Approximate values: calculated results with some random noise added.

Method: approximate HSE06 + SOC; property: valence-band edge of the first layer above that of the second layer; structure: the Mg0.1875Zn0.8125Se/GaAs heterojunction, (110) orientation, at the in-plane lattice constant of GaAs; value: about -1.1 eV.
[approximate HSE06 + SOC] The valence-band edge of the first layer above that of the second layer for the AlP0.9375As0.0625/GaP heterojunction, (110) orientation, at the in-plane lattice constant of GaP is -0.42 eV.
Modelling the GaSb0.75As0.25/Al0.875In0.125Sb heterojunction, (110) orientation, at the in-plane lattice constant of InAs with approximate HSE06 + SOC, one finds that the valence-band edge of the first layer above that of the second layer is 0.33 eV.
For the valence-band edge of the first layer above that of the second layer for the Ge/Ge0.6875Si0.3125 heterojunction, (110) orientation, at the in-plane lattice constant of Si0.5Ge0.5, the approximate HSE06 + SOC value is about 0.28 eV.
In the approximate dielectric-dependent hybrid + SOC description of β-AlIn0.25Ga0.75O3/β-In0.25Ga1.75O3 on β-Ga2O3(010) (remark: this method failed a lab check: barrier for holes), the valence-band edge of the first layer above that of the second layer is -0.1 eV.
In the approximate dielectric-dependent hybrid + SOC description of SrTiO3/BaTiO3 on KTaO3(001), the valence-band edge of the first layer above that of the second layer is about -0.07 eV.
The valence-band edge of the first layer above that of the second layer that approximate HSE06 + SOC assigns to the In0.875Al0.0625Ga0.0625As0.9375Sb0.0625/AlSb0.9375As0.0625 heterojunction, (110) orientation, at the in-plane lattice constant of GaSb is about -0.16 eV.
For the SrSnO3/KNb0.75Ta0.25O3 heterojunction, (001) orientation, at the in-plane lattice constant of KTa0.25Nb0.75O3, we find the approximate dielectric-dependent hybrid + SOC valence-band edge of the first layer above that of the second layer to be about -0.70 eV.
Question: For AlAs0.875Sb0.125/Ge on GaAs(110), what is the valence-band edge of the first layer above that of the second layer in approximate HSE06 + SOC? Answer: about -1.05 eV.
As for Al0.625Ga0.375N/Al0.0625Ga0.9375N on GaN(0001) (remark: this method failed a lab check: barrier for holes), the valence-band edge of the first layer above that of the second layer with approximate HSE06 + SOC comes out at about -0.60 eV.
With exchange and correlation described by approximate dielectric-dependent hybrid + SOC, the valence-band edge of the first layer above that of the second layer for the YLuO3/CaTi0.25Zr0.75O3 heterojunction, (001) orientation, at the in-plane lattice constant of CaZr0.75Ti0.25O3 is 0.86 eV.
For the valence-band edge of the first layer above that of the second layer for In0.5Al0.25Ga0.25As/AlAs0.9375Sb0.0625 on InP(001), the approximate HSE06 + SOC value is 0.22 eV.
